Estimated by a model fitted to DFT

Formula  Functional  Remark  Work of separation [J/m²]
fcc Co (111) with a body-centered tetragonal In (101) overlayer  surrogate r2SCAN+rVV10  -  2.39
Pm-3m TiRu(100) on P63/mmc PtSn(10-11)  surrogate r2SCAN+rVV10  -  4.19
rhombohedral SbI3 (0001) with an orthorhombic TiGe2 (001) overlayer  surrogate r2SCAN+rVV10  this method failed a lab check: work of separation  0.55
P4/mmm TaRu(101) on P4/mbm Hf3Ge2(100)  surrogate r2SCAN+rVV10  -  3.73
orthorhombic GeS (100) with a NaTl-type LiGa (110) overlayer  surrogate r2SCAN+rVV10  this method failed a lab check: work of separation  0.55
Fm-3m TaN(100) on P42/mnm MoO2(100)  surrogate r2SCAN+rVV10  -  2.2
cubic CdF2 (110) with a tetragonal BaTiO3 (100) overlayer  surrogate r2SCAN+rVV10  -  1.42
rhombohedral RbErS2 (0001) with a fcc Pt (110) overlayer  surrogate r2SCAN+rVV10  this method failed a lab check: work of separation  0.57
bcc Cs (110) with a hexagonal LaCu2 (0001) overlayer  surrogate r2SCAN+rVV10  -  0.88
β-In2S3 (001) with a cubic BaO (100) overlayer  surrogate r2SCAN+rVV10  -  0.88
spinel Mg2GeO4 (110) with a cubic ZrRh3 (110) overlayer  surrogate r2SCAN+rVV10  this method failed a lab check: work of separation  2.68
cubic AuZn (100) with a tetragonal Ta2Ni (110) overlayer  surrogate r2SCAN+rVV10  -  3.89
cubic Laves phase ScNi2 (100) with a η′-Cu6Sn5 (100) overlayer  surrogate r2SCAN+rVV10  -  2.86
cubic Ge (111) with a trigonal IrGe4 (0001) overlayer  surrogate r2SCAN+rVV10  this method failed a lab check: work of separation  1.91
I41/amd WB(001) on R-3m Y2C(0001)  surrogate r2SCAN+rVV10  -  3.57
D022 NbGa3 (101) with a β-WP2 (021) overlayer  surrogate r2SCAN+rVV10  -  2.24
orthorhombic V2B3 (111) with a tetragonal Co2B (211) overlayer  surrogate r2SCAN+rVV10  -  4.48
Pb(111) on PtCoO2(01−12) (delafossite structure)  surrogate r2SCAN+rVV10  this method has passed no lab check, and failed one on pairs that react  1.32
cubic InAs (100) with a hexagonal NbN (10-12) overlayer  surrogate r2SCAN+rVV10  this method failed a lab check: work of separation  3.14
Sc (0001) on BaSO4 (100)  surrogate r2SCAN+rVV10  this method failed a lab check: a work of adhesion's change between two substrates  1.11
Pm-3m BaMoO3(111) on P63/mmc NiSb(10-10)  surrogate r2SCAN+rVV10  -  1.62
Co (0001) on NiGe (111)  surrogate r2SCAN+rVV10  this method has passed no lab check, and failed one on pairs that react  3.4
Fm-3m Au(110) on P2/c ZnWO4(010)  surrogate r2SCAN+rVV10  this method failed a lab check: work of separation  0.68
SnSe (100) (Pnma) with a cubic Fe4N (111) overlayer  surrogate r2SCAN+rVV10  this method failed a lab check: work of separation  1.96
hexagonal Mo2GaC (0001) with a cubic V3Sb (111) overlayer  surrogate r2SCAN+rVV10  -  4.79
rhombohedral CuAlO2 (01-12) with a cubic Pd3Sn (110) overlayer  surrogate r2SCAN+rVV10  this method failed a lab check: work of separation  1.33
cubic TiCoSb (110) with a tetragonal Sn (101) overlayer  surrogate r2SCAN+rVV10  this method failed a lab check: work of separation  1.79
trigonal B2O3 (01-11) with a NaCl-type NdTe (100) overlayer  surrogate r2SCAN+rVV10  this method failed a lab check: work of separation  0.48
MAX-phase Ti2GaN (0001) with a hexagonal Ti (10-10) overlayer  surrogate r2SCAN+rVV10  -  4.53
β-YSF (10-10) with an orthorhombic Sr2Nb2O7 (010) overlayer  surrogate r2SCAN+rVV10  -  0.5
monoclinic Ta2O5 (100) with a cubic Yb (110) overlayer  surrogate r2SCAN+rVV10  this method failed a lab check: work of separation  1.41
CuAu (101) on NaTaO3 (120)  surrogate r2SCAN+rVV10  this method failed a lab check: a work of adhesion's change between two substrates  0.55